# Neural-network predictions for real and hypothetical materials (not calculations)

When a (112)-oriented surface of Cd27Be6Cu2Se35 (cadmium beryllium copper selenide) (P42/ncm) is calculated with ML-DFT (r2SCAN), the surface energy σ is 0.42 J m-2.